These calculated values have been blurred a little, so none is exact

## HfO2, N interstitial [+3], monoclinic
approximate r2SCAN results
activation energy for migration (within the (1 0 0) plane): 1.86 eV